Estimates, from a fitted model

ML-estimated E_g [electron volts]:
CrTlSiS4 1.62
Tm2ZnS3.2Te0.8 2.01
CoCeO3 1.84
Ag2GeS2.95O0.05 1.99
AlKSe2 3.54
Pb0.85Tl0.15In6Te10 0.90
ZnCe2Se2O2 2.11
cubic Na0.8K0.2F [No. 225] 10.66